Surrogate-model predictions

{"compound": "wurtzite AlN", "space_group": "P63mc", "system": "Sr on Al's site next to Ti on Al's site", "method": "estimated DFT-HSE06", "remark": "shallow levels aren't counted", "transition level above valence band (-1/-2) [eV]": 5.5}
{"compound": "bixbyite In2O3", "space_group": "Ia-3", "system": "Ge on In's site next to Si on O's site", "method": "surrogate DFT-HSE06", "remark": "shallow levels aren't counted", "transition level above valence band (+7/+5) [eV]": 0.84}
{"compound": "sphalerite (ZnS)", "system": "lanthanum replacing zinc complexed with phosphorus replacing sulfur", "method": "ML-DFT-HSE06", "binding energy (positive if they attract) (between neutral defects) [eV]": 3.24}
{"compound": "ZnTe", "space_group": "F-43m, No. 216", "system": "vacancy-assisted diffusion of substitutional tin on zinc sites, zinc-blende, neutral charge state", "method": "surrogate DFT-r2SCAN", "migration barrier [eV]": 1.49}
{"compound": "Cu2O", "space_group": "Pn-3m, No. 224", "system": "I_i migration, cuprite, 3+ charge state", "method": "estimated DFT-r2SCAN", "migration barrier [eV]": 0.75}
{"compound": "zinc blende InP", "system": "beryllium replacing indium complexed with a nickel interstitial", "method": "estimated DFT-HSE06", "binding energy (positive if they attract) (Be_In(-1) + Ni_i(+1) → Be_In–Ni_i(0)) [eV]": 0.64}
{"compound": "anatase TiO2", "space_group": "I41/amd", "system": "K on Ti's site next to interstitial K", "method": "surrogate DFT-HSE06", "binding energy (positive if they attract) (K_Ti(0) + K_i(+1) → K_Ti–K_i(+1)) [eV]": 0.31}
{"compound": "α-quartz SiO2", "space_group": "P3_221, No. 154", "system": "beryllium replacing silicon complexed with silicon on the oxygen site", "method": "estimated DFT-HSE06", "binding energy (positive if they attract) (Be_Si(+1) + Si_O(+3) → Be_Si–Si_O(+4)) [eV]": 8.52}
{"compound": "monoclinic HfO2", "system": "calcium replacing hafnium complexed with rhenium replacing hafnium", "method": "ML-DFT-HSE06", "remark": "shallow levels aren't counted", "transition level below conduction band (-1/-2) [eV]": 1.49}
{"compound": "antiferrodistortive TiSrO3", "system": "magnesium replacing titanium complexed with a lithium interstitial", "method": "surrogate DFT-HSE06", "remark": "shallow levels aren't counted", "transition level above valence band (+1/-1) [eV]": 0.7}
{"compound": "diamond-cubic Ge", "space_group": "Fd-3m, No. 227", "system": "gallium substitutional complexed with a zinc substitutional", "method": "ML-estimated DFT-HSE06", "remark": "shallow levels aren't counted", "transition level above valence band (-1/-2) [eV]": 0.27}
{"compound": "4H-SiC", "system": "arsenic replacing silicon complexed with a cobalt interstitial", "method": "ML-estimated DFT-HSE06", "remark": "shallow levels aren't counted", "transition level above valence band (+2/+1) [eV]": 1.86}